Surrogate-model predictions

[ML-r2SCAN+rVV10] P6/mmm SrPd5(11-21) on I4/mmm Sr2ZnN2(110) (remark: this method failed a lab check: work of separation): separation work = 1.6 J/m^2
[ML-r2SCAN+rVV10] P63/mmc Cr2AlC(0001) on Cmc21 Si2N2O(100) (remark: this method failed a lab check: work of separation): separation work = 3.2 J/m^2
[ML-r2SCAN+rVV10] Sr(111) on PtSi(210) (MnP structure) (remark: this method has passed no lab check, and failed one on pairs that react): ideal work of separation (W_sep) = 2.3 J/m^2
[ML-r2SCAN+rVV10] trigonal Zr5Te6(10-10) deposited on trigonal ZrTe2(0001): separation work = 0.3 J/m^2
[ML-r2SCAN+rVV10] tetragonal MgF2(110) deposited on trigonal SnS2(0001): separation work = 0.2 J/m^2
[ML-r2SCAN+rVV10] hexagonal Dy(10-10) deposited on tetragonal MnIr(112): separation work = 3.7 J/m^2
[ML-r2SCAN+rVV10] rhombohedral perovskite-structured LaAlO3(10−14)/Re(0001) interface (remark: this method failed a lab check: a work of adhesion's change between two substrates): ideal work of separation (W_sep) = 1.5 J/m^2
[ML-r2SCAN+rVV10] tetragonal Ta2B(001) deposited on monoclinic CoGe(001): separation work = 4.8 J/m^2